Predictions of a model fitted to DFT for known or invented materials.

ML-r2SCAN meta-GGA predicts that Sn3Pd4Y2Si [P-4m2, tetragonal] has a wavelength (dip in reflectance) of 439 nm.

ML-r2SCAN meta-GGA predicts that ZrTi4Sn5 [P4/mmm] has a wavelength (dip in reflectance) of 463 nm.

ML-r2SCAN meta-GGA gives Sc5Ru4Ga [P4/mmm] a wavelength (dip in reflectance) of 573 nm.

ML-r2SCAN meta-GGA predicts that Sr2Li3BPd3Au [P2_1/m, monoclinic] has a wavelength (dip in reflectance) of 505 nm.

ML-r2SCAN meta-GGA gives Cu2RhZr [Pmmn, orthorhombic] a wavelength (dip in reflectance) of 619 nm.

ML-r²SCAN+rVV10 gives Ba2IrSi [R3m] a wavelength (dip in reflectance) of 521 nm.

ML-r2SCAN meta-GGA predicts that Sr2Pd6Al [Fm-3m] has a wavelength (dip in reflectance) of 503 nm.

ML-r2SCAN meta-GGA gives MnNi6Pt5 [Cmmm] a wavelength (dip in reflectance) of 533 nm.

ML-r2SCAN meta-GGA gives Au2Cu4Ti9N2 [Pm, monoclinic] a wavelength (dip in reflectance) of 490 nm.

ML-r2SCAN meta-GGA predicts that RuAl8 [I4/mmm] has a wavelength (dip in reflectance) of 499 nm.

ML-r2SCAN meta-GGA predicts that BaTi [Cmcm] has a wavelength (dip in reflectance) of 520 nm.

ML-r2SCAN meta-GGA predicts that Nb9K4B3PN14 [P-6m2, hexagonal] has a wavelength (dip in reflectance) of 607 nm.

ML-r2SCAN meta-GGA gives In3SbTe [Pmc2_1, orthorhombic] a wavelength (dip in reflectance) of 529 nm.

ML-r2SCAN meta-GGA predicts that ZnZr4C2Sb [P-6m2, hexagonal] has a wavelength (dip in reflectance) of 444 nm.

ML-r2SCAN meta-GGA gives ZrPt3Zn2 [P-3m1] a wavelength (dip in reflectance) of 430 nm.

ML-r2SCAN meta-GGA gives AlLuSi [Cmcm, orthorhombic] a wavelength (dip in reflectance) of 535 nm.

ML-r2SCAN meta-GGA predicts that Ga4Ni3PdLa2 [P-4m2, tetragonal] has a wavelength (dip in reflectance) of 531 nm.

ML-r2SCAN meta-GGA gives GaPdAs [F-43m, cubic] a wavelength (dip in reflectance) of 629 nm.

ML-r2SCAN meta-GGA predicts that Al5Rh2Hf [I4/mmm, tetragonal] has a wavelength (dip in reflectance) of 462 nm.

ML-r2SCAN meta-GGA gives Sc3Zn2Al [P4/mmm] a wavelength (dip in reflectance) of 419 nm.

ML-r²SCAN+rVV10 predicts that ZnTa2Se4S2 [C2/m, monoclinic] has a wavelength (dip in reflectance) of 505 nm.

ML-r2SCAN meta-GGA predicts that In2Ag2Pd2CaHf [P-4m2, tetragonal] has a wavelength (dip in reflectance) of 446 nm.

ML-r²SCAN+rVV10 predicts that Ca6Y4Al5Ir2Pd3 [Pmmm] has a wavelength (dip in reflectance) of 437 nm.

ML-r2SCAN meta-GGA gives Zn2Mn4Ba3Ge3 [C2/m, monoclinic] a wavelength (dip in reflectance) of 480 nm.